- SrAlO(SbO4) [No. 14]: ML-hybrid DFT (HSE06) high-frequency dielectric constant 3.10
- crystalline Mo3Ti on amorphous Al2O3: ML-DFT (r2SCAN) (remark: a learned potential made the glass) work of separation with slabs frozen at the interface geometry 2.72 J/m2
- amorphous SiO2/HfO2 with an oxide layer of 75% Sc and 25% Ca: ML-DFT (r2SCAN) (remark: a learned potential made the glass; this method failed a lab check; the HfO2 is largely crystalline) ΔVt -0.333 V
- HfPO [C2/m]: ML-hybrid DFT (HSE06) estimated band-gap energy 0.10 eV
- CoMn3 [No. 221]: ML-DFT (r2SCAN) incompressibility 110 GPa
- face-centered cubic Pt(100) on rhombohedral Cs2O(0001): ML-r2SCAN+rVV10 (remark: this method failed a lab check) ideal work of separation 0.95 J/m2
- PF2·2H2O [C2/m]: ML-r2SCAN+U+rVV10 m_h 3.5 mₑ
- Ba2Sr9Mo6O29 [R-3c]: ML-DFT (r2SCAN) incompressibility 90 GPa
- MnIrO3 [No. 62], neutral V_Mn, Mn-rich: ML-DFT (r2SCAN) formation energy 3.07 eV
- R-3m LaCuO2(01-12) on I-42m Cu2ZnGeSe4(001): ML-r2SCAN+rVV10 (remark: this method failed a lab check) ideal work of separation 0.70 J/m2
- ScSn14FeC15H [No. 119]: ML-DFT-PBEsol incompressibility 131 GPa
- FeNi6Pd [No. 123]: ML-DFT (r2SCAN) plasma energy ħω_p 6.20 eV